Estimates for ideal, clean interfaces

ML-estimated r2SCAN+rVV10 gives I4/mmm Sr3Ti2O7(001) on I4/mmm Ca2ZnN2(001) an interface separation energy of 0.79 J/m². ML-estimated r2SCAN+rVV10 predicts that the Mo-terminated Mo3Si(001) (A15 type)/Cd(0001) interface (remark: this method has passed no lab check, and failed one on pairs that react) has a work of interfacial separation per unit area of 2.21 J/m². ML-estimated r2SCAN+rVV10 gives tetragonal WSi2(001) grown on cubic K2SnCl6(100) (remark: this method failed a lab check: work of separation) an interface separation energy of 0.31 J/m². ML-estimated r2SCAN+rVV10 gives the GaPO4(01−12) (berlinite type)/Li(110) interface (remark: this method failed a lab check: a work of adhesion's change between two substrates) a work of interfacial separation per unit area of 2.36 J/m². ML-estimated r2SCAN+rVV10 predicts that cubic LaSe(100) grown on D03 LaMg3(100) has an interface separation energy of 0.97 J/m². ML-estimated r2SCAN+rVV10 predicts that tetragonal MnGa(001) grown on tetragonal CdSiAs2(110) (remark: this method failed a lab check: work of separation) has an interface separation energy of 2.41 J/m². ML-estimated r2SCAN+rVV10 gives orthorhombic V2B3(111) grown on hexagonal MoP(10-10) an interface separation energy of 2.7 J/m². ML-estimated r2SCAN+rVV10 predicts that P42/mnm IrO2(100) on Pm-3m TiRu(100) has an interface separation energy of 6.11 J/m². ML-estimated r2SCAN+rVV10 gives monoclinic Ni3Sn4(001) grown on rhombohedral PdCoO2(01-12) an interface separation energy of 1.83 J/m². ML-estimated r2SCAN+rVV10 predicts that P4/nmm BiOF(001) on P21/c NdS2(100) has an interface separation energy of 0.7 J/m². ML-estimated r2SCAN+rVV10 predicts that orthorhombic LaInO3(100) grown on cubic ZnSe(110) has an interface separation energy of 1.13 J/m². ML-estimated r2SCAN+rVV10 gives the Zr-terminated Zr2SnC(0001) (211 MAX type)/Cu3Au(111) interface (remark: this method has passed no lab check, and failed one on pairs that react) a work of interfacial separation per unit area of 3.75 J/m². ML-estimated r2SCAN+rVV10 predicts that cubic Cu3Au(100) grown on cubic Mg3NF3(100) (remark: this method failed a lab check: work of separation) has an interface separation energy of 1.31 J/m². ML-estimated r2SCAN+rVV10 gives monoclinic Nb2Se3(10-1) grown on cubic CuI(110) (remark: this method failed a lab check: work of separation) an interface separation energy of 0.25 J/m². ML-estimated r2SCAN+rVV10 gives hexagonal ScTe(10-10) grown on cubic LaH2(111) an interface separation energy of 0.92 J/m². ML-estimated r2SCAN+rVV10 predicts that Sb(0001) on TaN-ended Ta2N(10−11) (ε-Fe2N structure) (remark: this method has passed no lab check, and failed one on pairs that react) has a work of interfacial separation per unit area of 1.48 J/m². ML-estimated r2SCAN+rVV10 predicts that orthorhombic CaAg(001) grown on hexagonal WN(10-10) has an interface separation energy of 1.81 J/m². ML-estimated r2SCAN+rVV10 predicts that Nb(110) on Mo2B(101) (CuAl2 structure) (remark: this method has passed no lab check, and failed one on pairs that react) has a work of interfacial separation per unit area of 4.96 J/m². ML-estimated r2SCAN+rVV10 predicts that Pm-3m YMg(100) on Fm-3m Mg2Si(110) (remark: this method failed a lab check: work of separation) has an interface separation energy of 1.92 J/m². ML-estimated r2SCAN+rVV10 gives CuAu-type NbIr(100) grown on tetragonal Zr3Te(110) an interface separation energy of 5.81 J/m². ML-estimated r2SCAN+rVV10 predicts that cubic Sc3InN(110) grown on orthorhombic PtGe2(101) has an interface separation energy of 2.69 J/m². ML-estimated r2SCAN+rVV10 predicts that polar orthorhombic ZrO2(100) grown on rhombohedral SbI3(10-11) has an interface separation energy of 0.54 J/m². ML-estimated r2SCAN+rVV10 predicts that tetragonal TiGa3(112) grown on cubic SiGe(110) (remark: this method failed a lab check: work of separation) has an interface separation energy of 2.21 J/m². ML-estimated r2SCAN+rVV10 predicts that A15 Cr3Si(111) grown on hexagonal ZnO(10-10) (remark: this method failed a lab check: work of separation) has an interface separation energy of 3.07 J/m².